Calculated results with some random noise added

approximate HSE run on wurtzite aluminium nitride (space group P6_3mc), lithium–magnesium complex (LiAl–MgAl) finished: pairing energy for (Li_Al–Mg_Al)[+1] from Li_Al[+1] + Mg_Al[0] (positive means attraction) = 0.42 eV
approximate HSE run on beta-gallia (space group C2/m), zinc–zinc complex (ZnGa–ZnGa) (remark: the host may rearrange around Zn_Ga–Zn_Ga(+1)) finished: (+1/0) CTL below the CBM = 3.22 eV